{"compound": "La9V2P3IrSe12", "space_group": "I4/mmm", "method": "ML-DFT-r2SCAN", "elastic constant C12 [GPa]": 45}
{"compound": "Ti4Mn3Al4SbPt2Au2", "space_group": "P3m1", "method": "ML-DFT-r2SCAN", "ρλ product along the least favorable axis [×10⁻¹⁶ Ω m²]": 82}
{"compound": "YSc2Al3", "space_group": "P4/mmm", "method": "ML-DFT-r2SCAN", "αs (opaque sample) [%]": 42.4}
{"compound": "Hf3Mn2Rh", "space_group": "Cmmm", "method": "ML-DFT-r2SCAN", "P(EF) [%]": -50}
{"compound": "RbTlCuHgBr6", "space_group": "I4/mmm", "method": "ML-r²SCAN+rVV10", "mh* (ab plane) [m_e]": 0.84}
{"compound": "Sr2LaAlS5", "space_group": "Cmc21", "method": "ML-DFT-r2SCAN", "vibrational contribution to the free energy at 50 K [meV per atom]": 35.4}
{"compound": "Sc3RhZn2", "space_group": "P4/mmm", "method": "ML-DFT-r2SCAN", "reflectance trough wavelength [nm]": 425}
{"compound": "PtP2Se6", "space_group": "R3", "system": "300 K", "method": "ML-r²SCAN+rVV10", "lattice thermal conductivity at a grain size of 100 nm [W/m-K]": 2.83}
{"compound": "Hf7Ru2S2", "space_group": "Imm2", "method": "ML-DFT-r2SCAN", "maximum on-site magnetic moment [μ_B]": 0.146}
{"compound": "Cu2NiGeS4", "space_group": "C2", "method": "ML-DFT-r2SCAN", "elastic constant C11 [GPa]": 127}
{"compound": "PtAg24Sn7", "space_group": "Imm2", "method": "ML-DFT-r2SCAN", "largest principal plasma frequency [eV]": 5.52}
{"compound": "Sr4ZrP4", "space_group": "P-43n", "method": "ML-r²SCAN+rVV10", "electron DOS mass mde [m_e]": 2.10}